Estimated by a model fitted to DFT

Q: What does estimated r2SCAN+rVV10 give for Sr2TiO4 (110) (I4/mmm) covered by Sn (101) (I41/amd) (remark: this method failed a lab check: work of separation)?
A: The work per unit area to separate the interface into two free surfaces is 0.58 J/m².

Task: estimate the estimated r2SCAN+rVV10 result for Ag2SiS3 (001) (P21/c) covered by Ta (100) (Im-3m) (remark: this method failed a lab check: work of separation).
Answer: work per unit area to separate the interface into two free surfaces 2.9 J/m²

Task: estimate the estimated r2SCAN+rVV10 result for LiZnP (110) (F-43m) covered by CaGa2As2 (11-20) (R-3m).
Answer: work per unit area to separate the interface into two free surfaces 0.87 J/m²

Q: What does estimated r2SCAN+rVV10 give for BaF2 (110) (Fm-3m) covered by Y5Ge3 (10-10) (P63/mcm) (remark: this method failed a lab check: work of separation)?
A: The work per unit area to separate the interface into two free surfaces is 1.12 J/m².

Q: What does estimated r2SCAN+rVV10 give for TaN (10-11) (P-62m) covered by TiIr3 (100) (Pm-3m)?
A: The work per unit area to separate the interface into two free surfaces is 4.38 J/m².

Task: estimate the estimated r2SCAN+rVV10 result for LaSb (100) (Fm-3m) covered by ScRh3 (111) (Pm-3m).
Answer: work per unit area to separate the interface into two free surfaces 2.37 J/m²

Task: estimate the estimated r2SCAN+rVV10 result for Y2BiO2 (103) (I4/mmm) covered by TaN (11-20) (P-62m).
Answer: work per unit area to separate the interface into two free surfaces 1.62 J/m²

Q: What does estimated r2SCAN+rVV10 give for Fd-3m ZrMo2(110) on Pm-3m TiIr3(110)?
A: The work per unit area to separate the interface into two free surfaces is 6.37 J/m².

Task: estimate the estimated r2SCAN+rVV10 result for Fm-3m Fe3Al(100) on P42/m PdS(001) (remark: this method failed a lab check: work of separation).
Answer: work per unit area to separate the interface into two free surfaces 3.29 J/m²

Q: What does estimated r2SCAN+rVV10 give for CaAl4O7 (100) (C2/c) covered by PtTe (0001) (R-3m) (remark: this method failed a lab check: work of separation)?
A: The work per unit area to separate the interface into two free surfaces is 0.4 J/m².

Task: estimate the estimated r2SCAN+rVV10 result for SnSe (100) (Pnma) covered by NiF2 (101) (P42/mnm).
Answer: work per unit area to separate the interface into two free surfaces 0.4 J/m²

Q: What does estimated r2SCAN+rVV10 give for P-43m Cu3VSe4(100) on Cmc21 Ca3Ti2O7(100)?
A: The work per unit area to separate the interface into two free surfaces is 0.99 J/m².